Crystal	Method	Remark	Result
Al0.5625Ga0.4375As0.625Sb0.375/InAlAs (In fraction 0.3125) heterostructure, (001) orientation, at the in-plane lattice constant of InP	ML-HSE06 with spin–orbit coupling	this method failed a lab check	valence band offset E_v(Al0.5625Ga0.4375As0.625Sb0.375) − E_v(In0.3125Al0.6875As) 0.42 eV
AlAs/GaAsP (P fraction 0.4375) heterostructure, (110) orientation, at the in-plane lattice constant of GaSb	ML-HSE06 with spin–orbit coupling	this method failed a lab check	valence band offset E_v(AlAs) − E_v(GaAs0.5625P0.4375) -0.44 eV
Hg0.375Zn0.3125Mg0.3125S0.4375Se0.3125Te0.25/InAlAs (In fraction 0.8125) heterostructure, (001) orientation, at the in-plane lattice constant of GaSb	ML-HSE06 with spin–orbit coupling	this method failed a lab check	valence band offset E_v(Hg0.375Zn0.3125Mg0.3125S0.4375Se0.3125Te0.25) − E_v(In0.8125Al0.1875As) -0.44 eV
InAlP (In fraction 0.25)/In0.375Al0.625As0.6875Sb0.3125 heterostructure, (110) orientation, at the in-plane lattice constant of In0.1875Al0.25Ga0.5625As	ML-HSE06 with spin–orbit coupling	this method failed a lab check	valence band offset E_v(In0.25Al0.75P) − E_v(In0.375Al0.625As0.6875Sb0.3125) -1.07 eV
Si0.28125Ge0.59375Sn0.125/Si heterostructure, (001) orientation, at the in-plane lattice constant of Al0.25Ga0.75Sb	ML-HSE06 with spin–orbit coupling	this method failed a lab check	valence band offset E_v(Si0.28125Ge0.59375Sn0.125) − E_v(Si) 0.29 eV
In0.5625Ga0.4375As0.75Sb0.25/In0.1875Al0.5625Ga0.25As heterostructure, (110) orientation, at the in-plane lattice constant of MgS0.5Se0.5	ML-HSE06 with spin–orbit coupling	this method failed a lab check	valence band offset E_v(In0.5625Ga0.4375As0.75Sb0.25) − E_v(In0.1875Al0.5625Ga0.25As) 0.78 eV
AlAsSb (Sb fraction 0.5625)/In0.0625Al0.5Ga0.4375As0.6875Sb0.3125 heterostructure, (110) orientation, at the in-plane lattice constant of Al0.375Ga0.625Sb	ML-HSE06 with spin–orbit coupling	this method failed a lab check	valence band offset E_v(AlAs0.4375Sb0.5625) − E_v(In0.0625Al0.5Ga0.4375As0.6875Sb0.3125) -0.16 eV
SiGe (Ge fraction 0.59375)/SiGe (Ge fraction 0.8125) heterostructure, (110) orientation, at the in-plane lattice constant of GaAs	ML-HSE06 with spin–orbit coupling	this method failed a lab check	valence band offset E_v(Si0.40625Ge0.59375) − E_v(Si0.1875Ge0.8125) -0.14 eV
SiGe (Ge fraction 0.25)/SiGe (Ge fraction 0.34375) heterostructure, (001) orientation, at the in-plane lattice constant of Si0.25Ge0.75	ML-HSE06 with spin–orbit coupling	this method failed a lab check	valence band offset E_v(Si0.75Ge0.25) − E_v(Si0.65625Ge0.34375) -0.05 eV
ZnO/AlGaN (Al fraction 0.625) heterostructure, (0001) orientation, at the in-plane lattice constant of ZnO	ML-HSE06 with spin–orbit coupling	this method failed a lab check	valence band offset E_v(ZnO) − E_v(Al0.625Ga0.375N) 0.33 eV
In0.375Ga0.625As0.25Sb0.75/AlSb heterostructure, (001) orientation, at the in-plane lattice constant of GaSb	ML-HSE06 with spin–orbit coupling	this method failed a lab check	valence band offset E_v(In0.375Ga0.625As0.25Sb0.75) − E_v(AlSb) 0.37 eV
GaSb/AlGaSb (Al fraction 0.0625) heterostructure, (110) orientation, at the in-plane lattice constant of GaSb	ML-HSE06 with spin–orbit coupling	this method failed a lab check	valence band offset E_v(GaSb) − E_v(Al0.0625Ga0.9375Sb) 0.03 eV
CdSe/InGaAs (In fraction 0.375) heterostructure, (110) orientation, at the in-plane lattice constant of CdTe	ML-HSE06 with spin–orbit coupling	this method failed a lab check	valence band offset E_v(CdSe) − E_v(In0.375Ga0.625As) -0.94 eV
InGaSb (In fraction 0.4375)/Sn heterostructure, (001) orientation, at the in-plane lattice constant of GaAs	ML-HSE06 with spin–orbit coupling	this method failed a lab check	valence band offset E_v(In0.4375Ga0.5625Sb) − E_v(Sn) 0.60 eV
GaAsSb (Sb fraction 0.125)/Al0.5Ga0.5As0.8125Sb0.1875 heterostructure, (001) orientation, at the in-plane lattice constant of GaAs	ML-HSE06 with spin–orbit coupling	this method failed a lab check	valence band offset E_v(GaAs0.875Sb0.125) − E_v(Al0.5Ga0.5As0.8125Sb0.1875) 0.17 eV
GaSb/CdSe heterostructure, (001) orientation, at the in-plane lattice constant of In0.375Al0.625As	ML-HSE06 with spin–orbit coupling	this method failed a lab check	valence band offset E_v(GaSb) − E_v(CdSe) 1.58 eV
In0.3125Al0.4375Ga0.25N/In0.125Al0.375Ga0.5N heterostructure, (0001) orientation, at the in-plane lattice constant of Al0.5Ga0.5N	ML-HSE06 with spin–orbit coupling	this method failed a lab check	valence band offset E_v(In0.3125Al0.4375Ga0.25N) − E_v(In0.125Al0.375Ga0.5N) 0.21 eV
InGaAs (In fraction 0.375)/CdMgS (Cd fraction 0.75) heterostructure, (001) orientation, at the in-plane lattice constant of GaSb	ML-HSE06 with spin–orbit coupling	this method failed a lab check	valence band offset E_v(In0.375Ga0.625As) − E_v(Cd0.75Mg0.25S) 1.50 eV
Ge/HgZnSe (Hg fraction 0.125) heterostructure, (001) orientation, at the in-plane lattice constant of Si0.4375Ge0.5625	ML-HSE06 with spin–orbit coupling	this method failed a lab check	valence band offset E_v(Ge) − E_v(Hg0.125Zn0.875Se) 1.24 eV
Ge/SiGe (Ge fraction 0.46875) heterostructure, (110) orientation, at the in-plane lattice constant of Si0.75Ge0.25	ML-HSE06 with spin–orbit coupling	this method failed a lab check	valence band offset E_v(Ge) − E_v(Si0.53125Ge0.46875) 0.58 eV
Ge/Si0.5Ge0.5 on Si0.71875Ge0.28125(001)	ML-HSE06 with spin–orbit coupling	this method failed a lab check	valence band offset E_v(Ge) − E_v(Si0.5Ge0.5) 0.55 eV
SiGe (Ge fraction 0.96875)/SiGe (Ge fraction 0.25) heterostructure, (001) orientation, at the in-plane lattice constant of Si0.75Ge0.25	ML-HSE06 with spin–orbit coupling	this method failed a lab check	valence band offset E_v(Si0.03125Ge0.96875) − E_v(Si0.75Ge0.25) 0.75 eV
In0.375Al0.1875Ga0.4375As/In0.25Al0.75As0.75Sb0.25 heterostructure, (001) orientation, at the in-plane lattice constant of AlSb	ML-HSE06 with spin–orbit coupling	this method failed a lab check	valence band offset E_v(In0.375Al0.1875Ga0.4375As) − E_v(In0.25Al0.75As0.75Sb0.25) 0.10 eV
In0.3125Ga0.6875As0.25P0.75/GaAsP (P fraction 0.125) heterostructure, (001) orientation, at the in-plane lattice constant of AlP0.6875Sb0.3125	ML-HSE06 with spin–orbit coupling	this method failed a lab check	valence band offset E_v(In0.3125Ga0.6875As0.25P0.75) − E_v(GaAs0.875P0.125) -0.26 eV